Cu3GeS4 (space group P4/mnc)
functional: ML-DFT (r2SCAN)
predicted E<sub>g</sub>: 0.00 eV

Sc3AgAu3 (space group Cmmm)
functional: ML-DFT (PBEsol)
predicted E<sub>g</sub>: 0.00 eV

orthorhombic SnCr<sub>6</sub>Ca (space group Cmcm, orthorhombic)
functional: ML-DFT (r2SCAN)
predicted E<sub>g</sub>: 0.00 eV

hexagonal Mg<sub>3</sub>Cu<sub>5</sub>P<sub>6</sub>Pd<sub>10</sub> (space group P-6m2, hexagonal)
functional: ML-DFT (r2SCAN)
predicted E<sub>g</sub>: 0.00 eV